All results below come from a machine-learned surrogate that estimates what the named method would give; none is a calculation or measurement. Some random noise has been added.

The entry for La(111) bonded to TiN(001) with Zr at a dose of 1.3e15 cm^-2 in between (remark: this method has passed no lab check, and failed one on pairs that react) records the ML-predicted r2SCAN+rVV10 work of separation (relaxed separated slabs minus the joined interface, per unit area, with the impurity on its preferred side) as about 2.7 J/m².
In the ML-predicted r2SCAN+rVV10 description of W(110) bonded to quartz-type SiO₂(0001) with 2.4 atoms of Cr per square nanometre in between (remark: this method failed a lab check: a work of adhesion's change between two substrates), the interfacial work of separation is 0.5 J/m².
Note on an overlayer of Al₃Sc(111) on 4H-type SiC(11-20) with Cr at a dose of 4.7e14 cm^-2 at the buried interface (remark: this method failed its lab check): relaxed work of separation (cost per unit area of detaching the film, with the impurity on the more favourable face) with ML-predicted r2SCAN+rVV10 is 2.8 J/m².
The entry for Au(111) on Sr-ended SrVO₃(001) with H at 0.25 monolayer coverage where the two meet (remark: not checked against measurements) records the ML-predicted r2SCAN relaxed work of adhesion as 0.8 J/m².
Modelling the interface between RuAl(110) and ReB₂(11-20) containing 4.0 atoms of O per square nanometre (remark: this method has passed no lab check, and failed one on pairs that react) with ML-predicted r2SCAN+rVV10, one finds that the relaxed film-substrate work of separation is 3.6 J/m².
In ML-predicted r2SCAN, the film-substrate work of separation (including relaxation, with the impurity remaining on the surface where it is more stable) associated with Sb(0001)/TaSi₂(10-11) with C at 12.9 atoms per nm² between film and substrate (remark: not checked against measurements) is about 0.3 J/m².
